Estimated by a model fitted to DFT

Crystal  Space group  Case  Functional  Remark  Result
ZB gallium arsenide  -  pair made of an As vacancy and substitutional Ge on the Ga site (V_As–Ge_Ga)  surrogate hybrid DFT (HSE06)  shallow levels aren't counted  (0/1-) thermodynamic transition level above the valence band edge 1.12 eV
zircon-type ZrSiO4  -  pair made of interstitial Cr and substitutional Sn on the Si site (Cr_i–Sn_Si)  estimated hybrid DFT (HSE06)  shallow levels aren't counted  (1+/0) thermodynamic transition level above the valence band edge 4.36 eV
alpha-germanium  -  pair made of interstitial Na and a Sb substitutional (Na_i–Sb_Ge)  ML-hybrid DFT (HSE06)  shallow levels aren't counted  (2+/0) thermodynamic transition level above the valence band edge 0.62 eV
rutile TiO2  P42/mnm  Cu on Ti's site next to Cu on Ti's site  ML-estimated hybrid DFT (HSE06)  shallow levels aren't counted  (1-/2-) thermodynamic transition level above the valence band edge 0.57 eV
monoclinic ZrO2  P21/c  Nb on Zr's site next to Nb on Zr's site  ML-estimated hybrid DFT (HSE06)  shallow levels aren't counted  (2+/1+) thermodynamic transition level above the valence band edge 3.6 eV
monoclinic hafnium oxide  P2_1/c  pair made of interstitial Ni and substitutional N on the O site (Ni_i–N_O)  estimated hybrid DFT (HSE06)  shallow levels aren't counted  (2-/3-) thermodynamic transition level above the valence band edge 5.66 eV
diamond cubic silicon  Fd-3m  pair made of a Ti substitutional and a Se substitutional (Ti_Si–Se_Si)  surrogate hybrid DFT (HSE06)  shallow levels aren't counted  (2+/1+) thermodynamic transition level above the valence band edge 0.49 eV
beta-silicon nitride  -  pair made of substitutional Zn on the Si site and Si on the N site (Zn_Si–Si_N)  ML-hybrid DFT (HSE06)  shallow levels aren't counted  (3+/2+) thermodynamic transition level above the valence band edge 0.91 eV
rhombohedral perovskite lanthanum aluminate  -  pair made of interstitial N and substitutional C on the Al site (N_i–C_Al)  ML-hybrid DFT (HSE06)  shallow levels aren't counted  (2+/0) thermodynamic transition level above the valence band edge 2.3 eV
sinoite (disilicon dinitride oxide)  -  pair made of substitutional S on the O site and substitutional Cd on the Si site (S_O–Cd_Si)  ML-hybrid DFT (HSE06)  shallow levels aren't counted  (3+/2+) thermodynamic transition level above the valence band edge 0.61 eV
cubic diamond (carbon)  -  pair made of interstitial F and a C interstitial (F_i–C_i)  ML-hybrid DFT (HSE06)  shallow levels aren't counted  (1+/0) thermodynamic transition level above the valence band edge 0.2 eV
w-aluminum nitride  -  pair made of substitutional Zn on the Al site and substitutional Y on the Al site (Zn_Al–Y_Al)  ML-predicted hybrid DFT (HSE06)  shallow levels aren't counted  (0/1-) thermodynamic transition level above the valence band edge 1.02 eV